Estimates for ideal, clean interfaces

At the surrogate r2SCAN+rVV10 level, NbAs2(20-1) on top of SrF2(110) (remark: this method failed a lab check: work of separation) shows an interface separation energy of 0.33 J m⁻².

According to surrogate r2SCAN+rVV10, TiB(001) on top of Te(10-10) (remark: this method failed a lab check: work of separation) has an interface separation energy of 2.39 J m⁻².

At the surrogate r2SCAN+rVV10 level, Pm-3m Sc3InN(110) on Fm-3m AgCl(110) (remark: this method failed a lab check: work of separation) shows an interface separation energy of 2.21 J m⁻².

At the surrogate r2SCAN+rVV10 level, Im-3m Fe(110) on I-42d AgAlTe2(103) (remark: this method failed a lab check: work of separation) shows an interface separation energy of 2.01 J m⁻².

At the surrogate r2SCAN+rVV10 level, PdTe2(0001) on top of SrPd5(10-10) shows an interface separation energy of 2.19 J m⁻².

According to surrogate r2SCAN+rVV10, the Ru(0001)/WC-terminated ζ-Fe2N-structured W2C(110) interface (remark: this method has passed no lab check, and failed one on pairs that react) has a work of interfacial separation per unit area of 4.85 J m⁻².

At the surrogate r2SCAN+rVV10 level, RhF3(10-14) on top of VFeSb(110) shows an interface separation energy of 2.91 J m⁻².

At the surrogate r2SCAN+rVV10 level, HfW2(100) on top of CaAl4O7(110) (remark: this method failed a lab check: work of separation) shows an interface separation energy of 2.72 J m⁻².

At the surrogate r2SCAN+rVV10 level, ZrB12(100) on top of ScN(100) (remark: this method failed a lab check: work of separation) shows an interface separation energy of 3.02 J m⁻².

According to surrogate r2SCAN+rVV10, I4/mcm Pt3Ge(211) on P63/mmc Re(0001) has an interface separation energy of 4.42 J m⁻².

According to surrogate r2SCAN+rVV10, C2/c Cu6Sn5(100) on Im-3m Ta(110) has an interface separation energy of 3.15 J m⁻².

At the surrogate r2SCAN+rVV10 level, P6/mmm ThNi2(0001) on Pm-3m SrTiO3(110) (remark: this method failed a lab check: work of separation) shows an interface separation energy of 1.82 J m⁻².

At the surrogate r2SCAN+rVV10 level, hexagonal MoS2(0001) on top of WS2(0001) shows an interface separation energy of 0.38 J m⁻².

At the surrogate r2SCAN+rVV10 level, R32 Ni3Se2(01-12) on Fm-3m Co2FeAl(100) shows an interface separation energy of 2.58 J m⁻².

At the surrogate r2SCAN+rVV10 level, the In(101)/SiO2(100) (rutile type) interface (remark: this method failed a lab check: a work of adhesion's change between two substrates) shows a work of interfacial separation per unit area of 0.33 J m⁻².

At the surrogate r2SCAN+rVV10 level, HfRu(111) on top of Ti3SiC2(0001) shows an interface separation energy of 4.88 J m⁻².

At the surrogate r2SCAN+rVV10 level, Fm-3m TiC(100) on Pm-3m Ca3SnO(100) (remark: this method failed a lab check: work of separation) shows an interface separation energy of 1 J m⁻².

At the surrogate r2SCAN+rVV10 level, Ca2Nb2O7(110) on top of CaZn2As2(0001) shows an interface separation energy of 0.6 J m⁻².

At the surrogate r2SCAN+rVV10 level, SrTl(100) on top of SrCaSi(001) (remark: this method failed a lab check: work of separation) shows an interface separation energy of 1.25 J m⁻².

At the surrogate r2SCAN+rVV10 level, Bi(0001) on top of InSb(111)A (remark: this method failed a lab check: work of separation) shows an interface separation energy of 0.54 J m⁻².

According to surrogate r2SCAN+rVV10, Ni3Sn4(100) on top of VNi3(101) has an interface separation energy of 4.41 J m⁻².

At the surrogate r2SCAN+rVV10 level, TiAl(001) on top of NbGa3(112) shows an interface separation energy of 3.93 J m⁻².

At the surrogate r2SCAN+rVV10 level, Ba2ZnBi2(011) on top of BaWO4(101) shows an interface separation energy of 0.68 J m⁻².

At the surrogate r2SCAN+rVV10 level, Zr3Te(110) on top of Fe(110) shows an interface separation energy of 3.98 J m⁻².

According to surrogate r2SCAN+rVV10, I4/mmm TiGa3(112) on I41/amd YSi2(001) has an interface separation energy of 2.06 J m⁻².

At the surrogate r2SCAN+rVV10 level, the Sr(001)/Mo-terminated cubic perovskite-structured SrMoO3(001) interface (remark: this method has passed no lab check, and failed one on pairs that react) shows a work of interfacial separation per unit area of 1.63 J m⁻².

At the surrogate r2SCAN+rVV10 level, Fe(110) on top of Pt2B(10-10) shows an interface separation energy of 4.41 J m⁻².

At the surrogate r2SCAN+rVV10 level, RuAl(110) on SnO2(100) (rutile structure) (remark: this method failed a lab check: a work of adhesion's change between two substrates) shows a work of interfacial separation per unit area of 2.87 J m⁻².

According to surrogate r2SCAN+rVV10, P4/mmm NbIr(101) on P42/mnm MgH2(110) (remark: this method failed a lab check: work of separation) has an interface separation energy of 2.33 J m⁻².

According to surrogate r2SCAN+rVV10, Er(0001) on top of 4H SiC(10-10) (remark: this method failed a lab check: work of separation) has an interface separation energy of 3.91 J m⁻².

At the surrogate r2SCAN+rVV10 level, Au(100) on top of Fe3Al(100) shows an interface separation energy of 3.92 J m⁻².

According to surrogate r2SCAN+rVV10, ScSi(001) on top of Co2MnGa(100) has an interface separation energy of 3.7 J m⁻².